Estimated by a model fitted to DFT

[ML-predicted r2SCAN+rVV10] Fe(110)/BaCO3(101) (remark: this method failed a lab check: work of separation): work of separation = 0.7 J/m²
[ML-predicted r2SCAN+rVV10] I4/mmm Mn2Au(110) on R-3c AlF3(10-11) (remark: this method failed a lab check: work of separation): work of separation = 0.9 J/m²
[ML-predicted r2SCAN+rVV10] ScPd3(100)/CuInO2(11-20) (remark: this method failed a lab check: work of separation): work of separation = 2.7 J/m²
[ML-predicted r2SCAN+rVV10] P21/c SrBiO3(010) on Pm-3m BaZrO3(110): work of separation = 2.4 J/m²
[ML-predicted r2SCAN+rVV10] I4/mcm Zr2Si(101) on C2/m Ni3Sn4(100): work of separation = 3.3 J/m²
[ML-predicted r2SCAN+rVV10] CuS(0001)/ZnGeP2(110) (remark: this method failed a lab check: work of separation): work of separation = 0.9 J/m²
[ML-predicted r2SCAN+rVV10] Ag3Sn(100)/Rh(111): work of separation = 3 J/m²
[ML-predicted r2SCAN+rVV10] SrMg2N2(0001)/K3Sb(10-10): work of separation = 0.4 J/m²
[ML-predicted r2SCAN+rVV10] NdSe(100)/BP(110) (remark: this method failed a lab check: work of separation): work of separation = 1.5 J/m²
[ML-predicted r2SCAN+rVV10] TiN(100)/Ni3S2(10-11): work of separation = 1.3 J/m²
[ML-predicted r2SCAN+rVV10] Rb2Se(110)/XeF4(10-2): work of separation = 1.6 J/m²
[ML-predicted r2SCAN+rVV10] Ir(111) on C-ended Ti3AlC(001) (antiperovskite structure) (remark: this method has passed no lab check, and failed one on pairs that react): work of separation = 4.6 J/m²
[ML-predicted r2SCAN+rVV10] Co(0001) on VN(001) (rock salt structure) (remark: this method has passed no lab check, and failed one on pairs that react): work of separation = 2.9 J/m²
[ML-predicted r2SCAN+rVV10] Fm-3m TiN(100) on Pm-3m YPd3(100): work of separation = 2.7 J/m²
[ML-predicted r2SCAN+rVV10] WC(11-20)/tetragonal HfO2(100) (remark: this method failed a lab check: work of separation): work of separation = 2.5 J/m²
[ML-predicted r2SCAN+rVV10] RuAl(100)/Ca4As2O(001) (remark: this method failed a lab check: work of separation): work of separation = 2.4 J/m²